| compound | space group | case | functional | remark | result |
|---|---|---|---|---|---|
| NaTa0.5Sb0.5O3/PbZrO3 on Ba0.5Ca0.5Hf0.75Ge0.25O3(001) | - | - | an ML model of a dielectric-dependent hybrid + spin-orbit coupling | this method failed a lab check | conduction band discontinuity ΔE_c (positive if higher in the second layer) -0.17 eV |
| DyV2Ga4(103) | I4/mmm | - | ML-r2SCAN | - | vacuum work function 3.89 eV |
| Y10Sb2S5O5 | P4mm | - | ML-r2SCAN+rVV10 | - | formation energy per atom -2.72 eV atom⁻¹ |
| hexagonal Si3N4(11-20) on Ca4Al6O13(100) | - | - | ML-r2SCAN+rVV10 with HSE06 band edges | - | valence band discontinuity ΔE_v (positive if higher in the film) 0.94 eV |
| MgCd2Se2S | Fm-3m | - | ML-DD-RSH-CAM with spin-orbit coupling | - | estimated energy band gap 1.46 eV |
| amorphous Si0.07Sb0.07Te0.14Se0.72 | - | - | an ML model of a learned potential | - | density (d) 4.40 g/cm³ |
| BaCuMgInSe4 | I-4 | - | ML-r2SCAN | - | estimated energy band gap 1.11 eV |
| Ta5Nb3C4 | P21/m | - | ML-r2SCAN | - | average linear thermal expansion coefficient at 300 K 4.9 ppm/°C |
| Sc7Ga22Co2Au5 | P-62m | - | ML-r2SCAN | - | G-modulus 53 GPa |
| BiCr3(BO3)4 | R32 | - | ML-r2SCAN+U and HSE06 | - | high-frequency dielectric constant 4.08 |
| Y2AgTiS5 | Cmc21 | - | ML-r2SCAN | - | electron effective mass 2.51 m₀ |
| Ni3Sr4O7(001) | Immm | from the bulk band edges | ML-r2SCAN | - | IP 2.83 eV |
| TiAl3(101)/Y2Si2O7(110) stack | - | - | ML-r2SCAN+rVV10 | this method failed a lab check | work per unit area to separate the interface into two free surfaces 1.22 J m⁻² |
| Cs2Zn13Se14(110) | P-4m2 | - | ML-r2SCAN+rVV10 | - | IP 5.32 eV |
| Fm-3m NaCl(100) on I41/amd HfSiO4(101) | - | - | ML-r2SCAN+rVV10 with HSE06 band edges | - | valence band discontinuity ΔE_v (positive if higher in the film) -0.19 eV |
| HfTi3Al2Ir2 | P3m1 | - | ML-r2SCAN | - | estimated energy band gap 0.00 eV |
| Be8SbTe2S8 | C2 | - | ML-r2SCAN+rVV10 | - | formation energy per atom -0.87 eV atom⁻¹ |
| PrZnGa(20-21) | P63/mmc | - | ML-RPBE | - | RPBE ΔE_ads(*S) -2.52 eV |
| Nb11N14 | P31 | (0001) surface | ML-r2SCAN | - | E_surf 1.71 J m⁻² |
| Gd5Tc2O12 | C2/m | - | ML-DD-r2SCANH with spin-orbit coupling | - | estimated energy band gap 1.74 eV |
| Cs2CrO4 | P-3m1 | neutral O vacancy (V_O), O-rich | ML-r2SCAN | - | defect formation enthalpy ΔH_f 3.95 eV |
| Bi7H15C11N4O9 | P-1 | - | ML-r2SCAN+rVV10 | - | hole eff. mass 1.83 m₀ |
| Li2Ca13(2-10) | P-1 | - | ML-BEEF-vdW, on RPBE's structures | - | H adsorption energy (BEEF-vdW) -0.67 eV |
| Sc3Pd7O14(0001) | P-6m2 | - | ML-r2SCAN | - | vacuum work function 5.84 eV |
| 1L-WSi2N4 in contact with HfN(100) | - | - | ML-r2SCAN+rVV10 | - | energy per unit area to separate the interface into unrelaxed slabs 0.70 J m⁻² |
| AcGaO3 | Pnma | Si at the Ga position (Si_Ga) | ML-DD-RSH-CAM | further charges may be stable | charge-state transition level (1+/0) referenced to the VBM 6.28 eV |
| amorphous SiAlTaOxNy (Si:Al:Ta = 40:33:27, O:N = 82:18) | - | - | an ML model of a learned potential | - | density (d) 4.17 g/cm³ |
| CsAuF6 | R-3 | - | ML-r2SCAN | without LO-TO splitting | top zone-centre optical mode 623 cm⁻¹ |
| Mg3InGa | P21/m | - | ML-r2SCAN | - | plasma frequency ω_p 6.43 eV |
| Yb3GaC(100) | Pm-3m | - | ML-RPBE | - | ΔE_ads(NH2) at the RPBE level -1.03 eV |
| La2BeI | R-3m | - | ML-r2SCAN+rVV10 | - | G-modulus 19.6 GPa |
| Ta2Co contact to c-BN(110) | - | - | ML-r2SCAN with HSE06 band edges | this method failed a lab check | n-SBH 3.04 eV |